Surrogate-model predictions for possibly hypothetical materials (not calculations).

According to ML-r²SCAN+rVV10, the ordered CaMg$_{0.5}$Zn$_{0.5}$Se$_2$ (1 2 1) surface (space group Pm, #6) has an IP of 5.2 eV.
According to ML-r2SCAN, the (011) surface of K6Na2AlGe2S35 (space group P1) has an IP of 4.9 eV.
At the ML-r2SCAN level, the (100) surface of Cs2CdP2O7 (space group Pnma) shows an IP of 5.5 eV.
According to ML-r²SCAN+U+rVV10, the Cs$_2$La$_2$Ti$_3$O$_{10}$ (1 0 0) surface (space group C2/c, #15) has an IP of 2.9 eV.
At the ML-r2SCAN level, the BaCa$_2$WN$_4$ (2 3 0) surface (space group Pmn2$_1$, #31) shows an IP of 2.5 eV.
At the ML-r2SCAN level, the KC$_2$O$_2$N$_5$ (0 0 1) surface (space group P$\bar{1}$, #2) shows an IP of 6.2 eV.
According to ML-r2SCAN, the Mg$_2$CTiN$_4$ (10$\bar{1}$1) surface (space group R$\bar{3}$m, #166) has an IP of 4.4 eV.
According to ML-r2SCAN, the (0 0 1) face of teepleite (Na$_2$[B(OH)$_4$]Cl) has an IP of 6.5 eV.